Crystal  Space group  Case  Theory  Remark  Result
(0 0 1)-oriented orthorhombic CrGe$_{2}$W$_{2}$O$_{13}$ surface  P2$_{1}$2$_{1}$2, orthorhombic  from the bulk band edges  ML-DFT-HSE06  -  ionization potential 9.51 eV
interface between RuB$_{2}$ and InAlAs$_{2}$(110)  -  -  ML-r2SCAN with HSE06 band edges  this method failed a lab check  electron barrier 0.38 eV